Surrogate-model predictions for known or invented materials:

Q: What does ML-r2SCAN+rVV10 give for C(0001) (P6₃/mmc) grown on Ba₂ZrS₄(001) (I4/mmm)?
A: The shortest interatomic distance across the interface is 3.37 angstrom.

Task: estimate the ML-r2SCAN shifted to the HSE06 gap result for Ba2GaO3F (P4/nmm).
Answer: refractive index at a wavelength of 589 nm 1.89